Calculated results with some random noise added

{"formula": "monoclinic HfO2", "sg": "P2_1/c", "case": "H in an interstitial position neighboring N in an interstitial position", "xc": "approximate HSE06", "remark": "H_i–N_i can rearrange into a lower defect", "(+4/+3) transition level above the valence band [eV]": 0.8}
{"formula": "4H-SiC", "sg": "P63mc", "case": "B on C's site next to Be on Si's site", "xc": "approximate HSE06", "remark": "B_C–Be_Si can rearrange into a lower defect", "pair binding energy (B_C⁻¹ + Be_Si⁻² → (B_C–Be_Si)⁻³, positive if bound) [eV]": -2.01}
{"formula": "alpha-Al2O3", "sg": "R-3c", "case": "F dopant on an O site neighboring a Zr dopant on an Al site", "xc": "approximate HSE06", "remark": "some electrons of F_O–Zr_Al(-3) may be the host's own", "(-2/-3) triple acceptor level above the valence band [eV]": 8.01}
{"formula": "HfZrO4", "sg": "Pc", "case": "Sr on Hf's site next to Ta on Hf's site, an ordered alloy", "xc": "approximate HSE06", "remark": "Sr_Hf–Ta_Hf(-6) can rearrange into a lower defect; some electrons of Sr_Hf–Ta_Hf(-6) may be the host's own; Sr_Hf–Ta_Hf(-6) may not be converged; some electrons of Ta_Hf(-4) may be the host's own", "pair binding energy (Sr_Hf⁻² + Ta_Hf⁻⁴ → (Sr_Hf–Ta_Hf)⁻⁶, positive if bound) [eV]": -0.89}